Predictions of a model fitted to DFT for possibly hypothetical materials (not first-principles results)

With ML-r2SCAN, we obtain for C10H12IN3O6S (space group P21/m, No. 11) an elastic constant C66 of 7.6 GPa.
Calculations on TiRh4La3 (space group C2/m, No. 12) with ML-r2SCAN yield an elastic constant C66 of 24.3 GPa.
With ML-r2SCAN, we obtain for La2PtPdGa6 (space group P4mm) an elastic constant C66 of 33.7 GPa.
Calculations on Sr2Ca2Sb2Te (space group I4/mmm) with ML-r2SCAN+rVV10 yield an elastic constant C66 of 20.1 GPa.
Calculations on In8Sb5S (space group P4/mmm, No. 123) with ML-r2SCAN+rVV10 yield an elastic constant C66 of 20.5 GPa.
With ML-r2SCAN, we obtain for Sc4SiTe3 (space group I4/mmm) an elastic constant C66 of 33.5 GPa.
Calculations on Pd5B6 (space group Immm, No. 71) with ML-r2SCAN yield an elastic constant C66 of 69.8 GPa.
With ML-r2SCAN+rVV10, we obtain for C3Li9Br2N (space group P21/c, No. 14) an elastic constant C66 of 16.7 GPa.
Calculations on S2K (space group P1, No. 1) with ML-r2SCAN+rVV10 yield an elastic constant C66 of 9.1 GPa.
Calculations on Y3Sn4Zr2 (space group C2/m, No. 12) with ML-r2SCAN yield an elastic constant C66 of 62.2 GPa.
Calculations on DyTl4As2 (space group P42/mnm) with ML-r2SCAN yield an elastic constant C66 of 14.7 GPa.
Calculations on YTi2Mn3As6O24 (space group P21/m) with ML-r2SCAN+U yield an elastic constant C66 of 43.6 GPa.
With ML-r2SCAN, we obtain for La2Rh4GaAs3 (space group P-4m2, No. 115) an elastic constant C66 of 32.9 GPa.
Calculations on Ho3CrB7 (space group Cmcm, No. 63) with ML-r2SCAN yield an elastic constant C66 of 166.5 GPa.
Calculations on TiB2As (space group Pbam, No. 55) with ML-r2SCAN yield an elastic constant C66 of 147.6 GPa.
With ML-r2SCAN, we obtain for Ru2InAl (space group P4/mmm, No. 123) an elastic constant C66 of 112.9 GPa.
Calculations on ZnMg4Au (space group Pmma, No. 51) with ML-r2SCAN yield an elastic constant C66 of 39.0 GPa.
Calculations on YGeSb2 (space group Cmcm, No. 63) with ML-r2SCAN yield an elastic constant C66 of 34.5 GPa.
With ML-r2SCAN, we obtain for Ta8NbTi2 (space group C2/m, No. 12) an elastic constant C66 of 57.7 GPa.
Calculations on La5Sc4VSi2Pt7 (space group I-4m2, No. 119) with ML-r2SCAN yield an elastic constant C66 of 36.0 GPa.
Calculations on Cu7GaSi2 (space group I4/mmm, No. 139) with ML-r2SCAN yield an elastic constant C66 of 55.0 GPa.
With ML-r2SCAN, we obtain for CsRb2PdF5 (space group P4/mbm, No. 127) an elastic constant C66 of 15.5 GPa.
Calculations on La3Sc8Fe2Co10Rh2 (space group P4/mmm, No. 123) with ML-r2SCAN yield an elastic constant C66 of 47.9 GPa.
With ML-r2SCAN+rVV10, we obtain for Y6AsP5 (space group C2/m, No. 12) an elastic constant C66 of 61.0 GPa.